Machine-learning estimates, not calculations

formula & theory & remark & W_sep [J/m2] \\
\hline
RuO2 (101) covered by TaB (010) & surrogate r2SCAN+rVV10 & - & 5.08 \\
rhombohedral CuAlO2 (01-12) covered by GeSe (100) & surrogate r2SCAN+rVV10 & - & 0.53 \\
Aem2 Ta3S2(010) on Fd-3m LaMg2(110) & surrogate r2SCAN+rVV10 & - & 1.58 \\
Fm-3m Pb(111) on Pm-3n V3Ge(111) & surrogate r2SCAN+rVV10 & - & 2.37 \\
orthorhombic CsPbBr3 (010) covered by Ni2In3 (0001) & surrogate r2SCAN+rVV10 & this method failed a lab check: work of separation & 0.59 \\
PbS (100) covered by TmN (100) & surrogate r2SCAN+rVV10 & - & 0.67 \\
SrMg2Bi2 (10-11) covered by Cd (10-10) & surrogate r2SCAN+rVV10 & this method failed a lab check: work of separation & 0.72 \\
MoP2 (010) covered by LuPd (110) & surrogate r2SCAN+rVV10 & - & 2.35 \\
RbAlF4 (001) covered by Rb2PtCl6 (100) & surrogate r2SCAN+rVV10 & - & 0.19 \\
Sr(111) on ZrO2(110) (polar orthorhombic hafnia structure) & surrogate r2SCAN+rVV10 & this method failed a lab check: a work of adhesion's change between two substrates & 1.35 \\
Im-3m Ta(110) on Pm-3m HoRh(111) & surrogate r2SCAN+rVV10 & - & 4.02 \\
As2Te3 (100) covered by ThOTe (001) & surrogate r2SCAN+rVV10 & - & 0.24 \\
P63mc Ru7B3(10-10) on Im-3m W(110) & surrogate r2SCAN+rVV10 & - & 5.69 \\
LaPb3 (110) covered by LaNi2 (110) & surrogate r2SCAN+rVV10 & - & 2.03 \\
Sr (001) deposited on diamond-type C (110) & surrogate r2SCAN+rVV10 & this method failed its lab check & 2.23 \\
NbO (100) covered by Au (111) & surrogate r2SCAN+rVV10 & - & 3.14 \\
Pm-3m BaNbO3(100) on Fm-3m Au(111) & surrogate r2SCAN+rVV10 & - & 1.8 \\
YOF (0001) covered by SrIn2O4 (100) & surrogate r2SCAN+rVV10 & - & 0.69 \\
Ag (100) covered by TaNi3 (001) & surrogate r2SCAN+rVV10 & - & 2.74 \\
Sm (0001) covered by FePt (101) & surrogate r2SCAN+rVV10 & - & 3.35 \\
Rh (111) deposited on Ru-terminated RuSi (111) & surrogate r2SCAN+rVV10 & this method has passed no lab check, and failed one on pairs that react & 4.02 \\
Mo (110) deposited on NiSi (210) & surrogate r2SCAN+rVV10 & this method has passed no lab check, and failed one on pairs that react & 4.01 \\
Pt (001) deposited on LiGaO2 (100) & surrogate r2SCAN+rVV10 & this method failed a lab check: a work of adhesion's change between two substrates & 1.95 \\
K (110) covered by Ag (100) & surrogate r2SCAN+rVV10 & - & 0.9 \\
CoSn2 (110) covered by ThTe (100) & surrogate r2SCAN+rVV10 & - & 3.31 \\
YB2 (10-10) covered by Zr2Si (101) & surrogate r2SCAN+rVV10 & - & 4.4 \\
VH2 (111) covered by MnIr (110) & surrogate r2SCAN+rVV10 & - & 3.57 \\
ZrMo2O8 (20-1) covered by Ti2AlN (0001) & surrogate r2SCAN+rVV10 & this method failed a lab check: work of separation & 4.52 \\
Ti2InN (0001) covered by PdCoO2 (0001) & surrogate r2SCAN+rVV10 & - & 6.81 \\
Li (110) deposited on Ca-terminated CaZrO3 (010) & surrogate r2SCAN+rVV10 & this method failed a lab check: a work of adhesion's change between two substrates & 0.99 \\
BaF2 (110) covered by Ag2SiO3 (011) & surrogate r2SCAN+rVV10 & - & 1.03 \\
LaRh2 (100) covered by HfRu (110) & surrogate r2SCAN+rVV10 & - & 3.71 \\